Crystal  Space group  System  Method  Remark  Result
triclinic CuK11Si12O12N12  P1  -  ML-hybrid DFT (HSE06)  -  estimated VBM–CBM gap 4.26 eV
cubic ScHgCa  F-43m  (110)-oriented surface  ML-DFT (r2SCAN)  -  work function φ 3.11 eV
monoclinic ordered Rb3.5Na3.5Ca2H11  C2/m  (10-1)-oriented surface  ML-r2SCAN+rVV10  -  ionization potential 3.99 eV
orthorhombic Cu2MgSiSe4(010) on a cubic strontium titanate (100) substrate  -  -  ML-r2SCAN+rVV10 with HSE06 band edges  -  valence band discontinuity ΔE_v (positive if higher in Cu2MgSiSe4) 1.43 eV
In0.625Al0.125Ga0.25As–GaAsP (P fraction 0.1875) heterointerface, (001) orientation, at the in-plane lattice constant of GaAs  -  -  ML-HSE06 + spin-orbit coupling  this method failed a lab check  conduction band discontinuity ΔE_c (positive if higher in GaAs0.8125P0.1875) 0.44 eV
β-Al0.5In0.25Ga1.25O3/β-Al0.5In0.5GaO3 on β-Ga2O3(−201)  -  -  an ML model of a dielectric-dependent hybrid + spin-orbit coupling  this method failed a lab check  valence band discontinuity ΔE_v (positive if higher in β-Al0.5In0.25Ga1.25O3) -0.26 eV
monoclinic V2Sr2O7  C2/m  neutral v_V, V-rich  ML-DFT (r2SCAN)  -  energy of formation 12.47 eV
monoclinic Al2Ag3La3  Cm  (010)-oriented surface  ML-DFT (r2SCAN)  -  work function φ 3.35 eV
cubic AgSr4Pd  F-43m  Ag_Sr + Sr_Ag antisite pair, charge: 0  ML-DFT (r2SCAN)  -  antisite pair formation energy (nearby sites) 1.55 eV
trigonal BaInCH  P3m1  at 300 K  ML-DFT (r2SCAN)  -  κ_L (isotopically pure) 8.1 W/mK
zinc(0001) coating on Sn-terminated calcium stannate (010)  -  -  ML-r2SCAN+rVV10 with HSE06 band edges  -  Φ_Bn 1.14 eV
monoclinic LaFrGeS4  P2_1/m  (10-1)-oriented surface, from the bulk band edges  ML-hybrid DFT (HSE06)  -  ionization potential 5.14 eV
orthorhombic Y3BC3  Cmcm  -  ML-DFT (r2SCAN)  -  plasma energy ħω_p 1.47 eV
trigonal ordered Hg0.5Zn0.5S  P3m1  -  ML-DFT (r2SCAN)  -  ε_∞ (r2SCAN) 7.09
monoclinic InAsSbO6  C2/c  -  ML-hybrid DFT (HSE06)  -  ε_∞ 4.23
orthorhombic Cs2Hf6Bi2As2Pb2O23  C222_1  -  ML-DFT (r2SCAN)  -  estimated VBM–CBM gap 3.22 eV
cubic GaYO4  P2_13  -  ML-r2SCANh  -  estimated VBM–CBM gap 5.03 eV
monoclinic Ti2PtS4  C2/m  -  ML-DFT (r2SCAN)  -  E_f -1.25 eV per atom
Sr3Ga2As4  C2/c  interstitial As  ML-hybrid DFT (HSE06)  further charges may be stable  (+/0) donor level above the valence band 0.25 eV
orthorhombic Y4Sb25Te6  Cmmm  -  ML-r2SCAN+rVV10  -  K_0 41.6 GPa
tetragonal NiCoSrP2  P4/nmm  -  ML-r2SCAN, quasi-harmonic to first order  -  average linear CTE at room temperature (r2SCAN) 13.9 ×10⁻⁶ K⁻¹
rhombohedral bismuth selenide (0001) on cubic gallium arsenide (110), lattice match 2  -  -  ML-r2SCAN+rVV10  this method failed a lab check  interfacial work of separation 0.26 J m-2
trigonal Cu2KAsS4  P3_221  -  ML-hybrid DFT (HSE06)  -  E_f -0.52 eV per atom
Ba2SrBeAsO6  P1  (1-11) surface, from the bulk band edges  ML-DFT (r2SCAN)  -  ionization potential 4.13 eV
tetragonal Hg3Zr2  I4/mmm  (105)-oriented surface  ML-DFT (r2SCAN)  -  surface formation energy 1.05 J m-2
cubic Pt13Y6Si4  Im-3m  -  ML-DFT (r2SCAN)  -  K_0 168 GPa
amorphous La47Si45Ta8 oxynitride with 14% N  -  -  ML-DFT (r2SCAN)  a learned potential made the glass  formation energy per atom (ΔE_f) -3.07 eV per atom
orthorhombic KGe3As3  Pbam  Ge_K + K_Ge antisite pair, charge: 0  ML-DFT (r2SCAN)  -  antisite pair formation energy (nearby sites) 2.27 eV
glassy niobium aluminum gallium oxide (Nb0.68Al0.24Ga0.08O2.18)  -  -  ML-DFT (r2SCAN)  a learned potential made the glass  DC dielectric constant 16.8
triclinic AgLaSe2  P-1  neutral V_Se, Se-rich  ML-r2SCAN+rVV10  -  energy of formation 2.64 eV
K2Be2Si6O15  Cmc21  -  ML-DFT (r2SCAN)  -  effective mass of electrons 0.54 m_0
cubic ordered ZnGeSb0.25As1.75  F-43m  (311)-oriented surface  ML-DFT (r2SCAN)  -  ionization potential 4.93 eV